Surrogate-model predictions

R-3c Ni3C(01-12) on P-3c1 Mg4Nb2O9(0001)
functional: estimated r²SCAN+rVV10
remark: this method failed a lab check: work of separation
work of separation (WoS): 1.92 J/m^2

ZrMo2(100)/V3Sn(100) interface
functional: estimated r²SCAN+rVV10
work of separation (WoS): 4.65 J/m^2

La2O2Te(101)/RbLuSe2(0001) interface
functional: estimated r²SCAN+rVV10
work of separation (WoS): 0.82 J/m^2

RuO2(110)/KInTe2(211) interface
functional: estimated r²SCAN+rVV10
remark: this method failed a lab check: work of separation
work of separation (WoS): 0.96 J/m^2